Predictions of a model fitted to DFT for materials that may not exist (not simulated directly).

AsRaRbS4 (No. 11), O_i / an ML model of the study of a defect (r²SCAN+rVV10, against HSE06's band edges) (remark: further charges may be stable) / defect formation enthalpy at mid-gap EF under the growth conditions most favourable to the defect: 1.58 eV
SmOF (R-3m), O vacancy, in the growth that favours it most / ML-r²SCAN with HSE06 band edges (remark: further charges may be stable) / defect formation enthalpy with the Fermi energy at midgap: -1.46 eV